# Output of a DFT surrogate for materials that may not exist (not simulated directly)

Calculations on AsBiPt (space group No. 11) with ML-DFT-r2SCAN yield a states at Fermi level of 0.28 per eV per atom.

With ML-DFT-r2SCAN, we obtain for CaErGa4Ir4 (space group No. 8) a states at Fermi level of 0.40 per eV per atom.

With ML-DFT-r2SCAN, we obtain for Sr4AgGa12 (space group Im-3m) a states at Fermi level of 0.39 per eV per atom.

With ML-DFT-r2SCAN, we obtain for La2MnSc7Si3 (space group No. 119) a states at Fermi level of 0.7 per eV per atom.